Values estimated by a neural network for real and hypothetical materials

When the tetragonal As1 O8 Ta1 Y2(103) surface (space group #119) (from the bulk band edges) is calculated with ML-HSE, the ionization energy is 8.66 eV.

We ran ML-PBEsol+SOC on hexagonal Ag1 Au2 Ga1 (space group #194) and found that its phonon-limited resistivity at 300 K is 11.0 μΩ cm.

When the orthorhombic Pd5 Pt1 Sc2(031) surface (space group #55) is calculated with ML-RPBE, the adsorption energy of N by RPBE is 0.37 eV.

We ran ML-HSE on Li on Mg's site in Mg2SeS (space group P3m1) (remark: further charges may be stable) and found that its transition level above valence band (+1/0) is 0.30 eV.

We ran ML-r²SCAN+rVV10 on tetragonal Pd4 Se1 (space group #114) and found that its estimated band gap is 0.00 eV.

When the hexagonal B3 Se1 Zr5(11-21) surface (space group #193) is calculated with ML-r²SCAN, the surface energy is 1.84 J/m².

When monolayer MoSe2 supported on TiSe2 is calculated with ML-r²SCAN+rVV10, the unrelaxed work of separation is 0.28 J/m².

We ran ML-r²SCAN with HSE06 band edges on the point defect Zr_{Si} in monoclinic Ba1 N10 Si7 (space group #7) (remark: further charges may be stable) and found that its transition level above valence band (0/-1) is 4.53 eV.

When Au(111) on Nb2C(01−12) (anti-CdI2 structure) is calculated with ML-r²SCAN+rVV10 (remark: this method failed a lab check), the work of separation is 3.28 J/m².

We ran ML-r²SCAN on a learned potential's paths on Si vacancy migration in triclinic N4 Si1 W1 Zn1 (space group #2) (ion charge: 3, path: the easiest) and found that its migration barrier is 2.44 eV.

When Si–Ti–La–O glass (19.9 at.% Si, 11.5 at.% Ti, 2.4 at.% La and 66.3 at.% O) is calculated with ML-HSE (remark: a learned potential made the glass), the estimated gap with tail states is 4.66 eV.

We ran ML-r²SCAN on the Pd2Ga/AlGaSb2(001) interface and found that its interface energy is 0.40 J/m².